A fitted model's guesses for real and hypothetical materials:

Calculations on KCo4Ag7Pd4F24 in I-4m2, No. 119 with ML-r2SCAN+U+rVV10 yield a modulus of elasticity in shear of 20.7 GPa.
Calculations on ScSbO4 in I4_1md, No. 109 with ML-r2SCAN+rVV10 yield a modulus of elasticity in shear of 97 GPa.
Calculations on Dy5Hf18CoAg3Sb8 in P-62m, No. 189 with ML-r2SCAN meta-GGA yield a modulus of elasticity in shear of 57 GPa.
With ML-r2SCAN+U, we obtain for Ti5MnNb19V2O42 in Pc, No. 7 a modulus of elasticity in shear of 80 GPa.
Calculations on MnPd2F6 in P4_2/mnm, No. 136 with ML-r2SCAN+U yield a modulus of elasticity in shear of 21.3 GPa.
With ML-r2SCAN+rVV10, we obtain for La3HgGaSe7 in P6_3, No. 173 a modulus of elasticity in shear of 24.8 GPa.
Calculations on Ti2FeNaBi2 in I-42d, No. 122 with ML-r2SCAN meta-GGA yield a modulus of elasticity in shear of 28.6 GPa.
Calculations on Rh6ZnAl5 in Immm, No. 71 with ML-r2SCAN meta-GGA yield a modulus of elasticity in shear of 119 GPa.
Calculations on Rb2Hg(CO3)2 in C2/m, No. 12 with ML-r2SCAN meta-GGA yield a modulus of elasticity in shear of 13.4 GPa.
With ML-DFT-LDA, we obtain for SrTiO2(TeO3) in P2_1, No. 4 a modulus of elasticity in shear of 41.3 GPa.
With ML-r2SCAN meta-GGA, we obtain for YGaMoO6 in P-31c, No. 163 a modulus of elasticity in shear of 68 GPa.
Calculations on Sr2SnAs in Amm2 with ML-r2SCAN meta-GGA yield a modulus of elasticity in shear of 24.4 GPa.